ML estimates (not simulated directly)

ML-DFT (r2SCAN) run on PtTa on amorphous SiO2 (remark: a learned potential made the glass) finished: W_sep (unrelaxed) = 1.3 J/m2
ML-DFT (r2SCAN) run on crystalline HfAlN2 on an amorphous Al2O3 substrate (remark: a learned potential made the glass) finished: W_sep (unrelaxed) = 2.6 J/m2
ML-DFT (r2SCAN) run on crystalline Os3TaN4 on amorphous Al2O3 (remark: a learned potential made the glass) finished: W_sep (unrelaxed) = 1.2 J/m2
ML-DFT (r2SCAN) run on SrNi on amorphous ZrO2 (remark: a learned potential made the glass) finished: W_sep (unrelaxed) = 2.6 J/m2
ML-DFT (r2SCAN) run on CaPb on an amorphous ZrO2 substrate (remark: a learned potential made the glass) finished: W_sep (unrelaxed) = 2.3 J/m2
ML-DFT (r2SCAN) run on crystalline RuW on an amorphous SiO2 substrate (remark: a learned potential made the glass) finished: W_sep (unrelaxed) = 1.5 J/m2
ML-DFT (r2SCAN) run on Nb3Au on an amorphous HfO2 substrate (remark: a learned potential made the glass) finished: W_sep (unrelaxed) = 2.3 J/m2
ML-DFT (r2SCAN) run on crystalline ZrN on an amorphous SiO2 substrate (remark: a learned potential made the glass) finished: W_sep (unrelaxed) = 1.4 J/m2